Calculated results with some random noise added

Calculations on Sr on Hf's site next to interstitial Cu in monoclinic HfO2 [P21/c] with approximate HSE (remark: the host may rearrange around Sr_Hf(+2)) yield a pairing energy for Fermi level at the host's own trapped hole's level (energy cost of separating the pair) of -1.03 eV. With approximate HSE, we obtain for a defect pair of aluminum replacing gallium and a gallium interstitial in GaN (remark: the host may rearrange around Al_Ga–Ga_i(+1)) a pairing energy for (Al_{Ga}-Gaᵢ)• formed from Al_{Ga}× + Gaᵢ• (energy cost of separating the pair) of -0.04 eV. Calculations on zirconium replacing aluminum in α-Al₂O₃ [#167] with approximate HSE yield a (+/0) thermodynamic transition level above the valence band edge of 6.05 eV. Calculations on a defect pair of selenium on a lattice site and the vacancy in Si with approximate HSE yield a (+/0) thermodynamic transition level above the valence band edge of 0.04 eV. With approximate HSE, we obtain for C on N's site next to Hf on Al's site in wurtzite AlN [P63mc] a pairing energy for (C_{N}-Hf_{Al})′ formed from C_{N}′ + Hf_{Al}× (energy cost of separating the pair) of 0.4 eV. With approximate HSE, we obtain for a defect pair of hafnium replacing silicon and magnesium replacing silicon in α-quartz SiO₂ a pairing energy for (Hf_{Si}-Mg_{Si})′ formed from Hf_{Si}× + Mg_{Si}′ (energy cost of separating the pair) of 0.3 eV. Calculations on interstitial bromine diffusion in rutile GeO₂ (-1 charge state) with approximate r²SCAN yield a migration barrier for 3D diffusion of 1.21 eV. Calculations on a vacancy on the silicon sublattice in 4H-SiC with approximate HSE (remark: v_Si can rearrange into a lower defect) yield a (0/-) thermodynamic transition level above the valence band edge of 1.13 eV. With approximate HSE, we obtain for interstitial sodium diffusion in bixbyite Sc₂O₃ (+1 charge state) a migration barrier for 3D diffusion of 1.23 eV.